Ca2Mg2Cd12Ir [Fmmm] / ML-DFT-r2SCAN / formation energy -0.17 eV/atom
monolayer MoSi2N4 on Ir(111) / ML-r²SCAN+rVV10 with HSE06 band edges (remark: this method failed a lab check) / electron barrier 1.22 eV
Sb31RuO32Se16 [P4mm] / ML-DFT-r2SCAN / formation energy -0.94 eV/atom
Cd<sub>3</sub>As<sub>2</sub>O<sub>8</sub> [P2<sub>1</sub>/c], P<sub>O</sub> / ML-r²SCAN with HSE06 band edges (remark: further charges may be stable) / transition level above valence band (0/-1) 3.00 eV
Zn<sub>3</sub>Ge<sub>9</sub>WN<sub>16</sub> [Pna2<sub>1</sub>] / ML-GW (G0W0@r²SCAN) / predicted band gap 3.57 eV
MoTlO<sub>2</sub>F<sub>3</sub> [Imma], Cl<sub>O</sub> / ML-DFT-HSE06 (remark: further charges may be stable) / transition level above valence band (0/-1) 3.93 eV
monolayer HfSe<sub>2</sub> contacted by Ru (11-20) / ML-r²SCAN+rVV10 with HSE06 band edges (remark: this method failed a lab check) / electron barrier 0.40 eV
SiSn (Sn fraction 0.0625)/SiGe (Ge fraction 0.3125) on Si<sub>0.75</sub>Ge<sub>0.25</sub>(001) / ML-HSE06 + SOC (remark: this method failed a lab check) / hole barrier from the first layer into the second -0.07 eV
AlSiCN [P3m1], H<sub>i</sub> / an ML model of the study of a defect (r²SCAN+rVV10, against HSE06's band edges) (remark: further charges may be stable) / defect's formation energy in mid-gap, under the growth that favours it 2.45 eV
amorphous Lu59Zr41 oxide / ML-r²SCAN+rVV10 (remark: a learned potential made the glass) / formation energy -3.73 eV/atom
Ca<sub>3</sub>Si<sub>7</sub>C<sub>13</sub> [Pmm2] / ML-DFT-PBEsol / predicted band gap 0.12 eV
Mo<sub>2</sub>Al<sub>2</sub>C<sub>3</sub>(02-21) [R-3m] / ML-DFT (LDA) / surface energy 1.88 J/m2